Predictions of a model fitted to DFT for possibly hypothetical materials

[ML-r2SCAN] Ti6Nb7Ni7 (C2/m): shear modulus = 58 GPa
[ML-r2SCAN] Hf3ZrW3N (Pm-3m): shear modulus = 88 GPa